Take the ML-estimated band gap E_g of CeKAs2S6 to be 2.0 electron volts.
The ML-estimated band gap energy shown by Cu0.995Y0.005O is 1.33 eV.
Working with AlSi2Rh5 (No. 140)? Remember its ML-estimated out-of-plane lattice constant is 5.64 Å.
The ML-estimated atomic volume of H4C3As (room temperature) is 12.23 Å³.
The ML-estimated elastic stiffness constant C13 of Mn0.98Mg0.01Ca0.005Cd0.005CO3, for what it's worth, is 69 GPa.
The ML-estimated fundamental gap of RbGd0.04Tb0.96ZnTe3 is roughly 1.0 eV.
The ML-estimated static relative permittivity of SrZr4Sb6O24 is of order 41.7.
Thanks — so In2BaGeS6 has an ML-estimated band-gap energy of 3.01 eV, right?
Does anyone have the ML-estimated mean atomic volume of NiCd2Te4O10Br2 handy?
It's 17.44 Å³.
ML-estimated θ_D of W2TbAs2 at 300 K: 252 K
OK so CoCrH6O7 [No. 9] has an ML-estimated energy gap of 2.1 electronvolts.
RT ML-estimated atomic volume of Lu2SrO4: 13.93 Å³